| compound | space group | method | unscreened plasma frequency [eV] |
|---|---|---|---|
| YAlZn2Ga10Sn2 | C2/m | ML-DFT (r2SCAN) | 5.44 |
| Ba2GePt6Sn | C2/m | ML-DFT (r2SCAN) | 3.03 |
| PdPt4Si3Y2 | P-4m2 | ML-DFT (r2SCAN) | 4.15 |
| As2RuTi3Zr3 | P-62m | ML-DFT (r2SCAN) | 2.72 |
| AuPo2Br | Cm | ML-r2SCAN+rVV10 | 1.59 |
| MgRhSn2Zr5 | P4mm | ML-DFT (r2SCAN) | 3.01 |
| Ag3SeTe2 | Immm | ML-DFT (r2SCAN) | 5.31 |
| Ca2In3Ni2Sn | Cm | ML-DFT (r2SCAN) | 4.23 |